# Learned estimates of DFT results for possibly hypothetical materials (not first-principles results)

| formula | symmetry | system | theory | remark | result |
|---|---|---|---|---|---|
| Mn3LaAs3 | P213 | - | ML-G0W0 with spin-orbit coupling | - | estimated energy band gap 0.98 eV |
| BaO2 (barium peroxide) | Pa-3 | vacancy-mediated oxygen self-diffusion, ion charge: -2, path: the easiest | ML-r²SCAN on a learned potential's paths | - | activation energy for migration 0.96 eV |
| Lu3Si5/AlP(110) metal-semiconductor junction | - | - | ML-DFT-r2SCAN | - | interfacial energy 0.25 J/m^2 |
| glassy Mg0.46Si0.31Al0.15La0.08O1.425 | - | - | ML-DFT-HSE06 | a learned potential made the glass | estimated band gap including tail states 5.33 eV |